Formula  Space group  System  Functional  Remark  Result
NiPS  Pmn21  neutral S vacancy, S-rich  ML-r2SCAN+rVV10  -  energy of formation 1.78 eV
CrNaSe₄Sn  #6  v_{Sn} defect, growth conditions giving the lowest defect formation energy  ML-r2SCAN with HSE06 band edges  further charges may be stable  defect formation energy at mid-gap 1.73 eV
amorphous WO₃-Al₂O₃ (26.6 mol% Al₂O₃, balance WO₃)  -  -  ML-r2SCAN+rVV10  a learned potential made the glass  formation energy -2.53 eV per atom
RbLaS₂(101̄4)/Bi₂O₂Se(112) heterojunction  -  -  ML-r2SCAN+rVV10 with HSE06 band edges  -  barrier height for holes going from the film to the substrate -0.42 eV
GeH₃LaMo  #24  -  ML-DFT-r2SCAN  -  shear elastic modulus 51 GPa
Ca2BeAs2  Pmmn  -  ML-r2SCAN+rVV10  -  bulk modulus B 58 GPa
fcc Ge  -  single indium impurity atom  ML-DFT-r2SCAN  -  heat of solution with respect to the pure elemental solute 0.81 eV
La3Cr4O16F  P-1  O vacancy  ML-DD-RSH-CAM  further charges may be stable  trap level Et − Ev (0/1+) 4.79 eV
SnO₂(101) (rutile type)–CuZn(110) interface  -  -  ML-r2SCAN+rVV10 with HSE06 band edges  -  electron Schottky barrier -0.08 eV
Al₀.₈₇₅Ga₀.₁₂₅As₀.₃₇₅Sb₀.₆₂₅/CdₓMg₁₋ₓSe (x = 0.0625) interface, pseudomorphic on InP(001)  -  -  ML-HSE06+SOC  this method failed a lab check  barrier height for holes going from the first layer to the second layer 2.11 eV
K₄P₂Zn  #7  -  ML-DFT-HSE06  -  formation energy from the elements -0.39 eV per atom
YInO₃/LaAlₓLu₁₋ₓO₃ (x = 0.5) interface, pseudomorphic on LSAT(001)  -  -  an ML model of a dielectric-dependent hybrid+SOC  this method failed a lab check  barrier height for electrons going from the first layer to the second layer 1.58 eV
CaCu₃Ir₄O₁₂  #204  pair of Cu_Ir and Ir_Cu antisite defects, charge: 0  ML-DFT-r2SCAN  -  ΔE for site exchange of a nearby atom pair 1.06 eV
P₂Sb₃V₂  #2  -  ML-r2SCAN+rVV10  -  predicted energy gap 0.00 eV
amorphous TeO₂-TiO₂-ZrO₂ (44 mol% TiO₂ and 4 mol% ZrO₂, balance TeO₂)  -  -  ML-r2SCAN+rVV10  a learned potential made the glass  density ρ 4.87 g/cm³
CdCsErTe₃  #63  Yb_{Te} defect, growth conditions giving the lowest defect formation energy  ML-r2SCAN+rVV10 with HSE06 band edges  further charges may be stable  defect formation energy at mid-gap 2.83 eV